Estimates, from a fitted model

ML-estimated tensile modulus [GPa]:
Nb2PbC: 183
TaGd3O7 (space group Fm-3m): 197
Ga4NbTaPtHf: 195
CdAl7Y6Ba2Ge4: 111
Cu2Ga0.06Ge0.94Se3: 56
MnCrGe (space group P-62m): 163
Ag2Se0.9S0.1: 32.5
Nb2CeNa2Si4O16: 117
Y2CaLu2O7: 189
Ti0.36Ta0.172Os0.258Cr0.21C: 416
Ba2GaSbH4O8: 79
Ti0.68Nb0.32C: 494
W3IrTa: 365
Si0.2Sn0.8: 66
Cu2Ga0.04Ge0.96Se3: 56
Ni0.0388Pd0.9312Te2 (space group Pa-3): 75
Ca2S: 48.2
TiPt12: 204
V3Ga0.6Si0.4: 196
Hf0.85Ta0.15C0.94: 464
Mn0.74Ni0.26: 180
SO: 16.5
Sn3Mn2Sc6Se7: 88
Li1.8Na0.2Be1.45Ta3O10: 187
Ni2SrSm2O7: 178
Co2Hf4C: 198
Ni0.15Co0.85Si: 272
Ni5Hf: 237
Cr0.34Zr0.66N0.73: 310
Sr4ZrTi4N: 41.0
Ga2BaY2O7: 168
Ni16Hf3Dy5As12: 162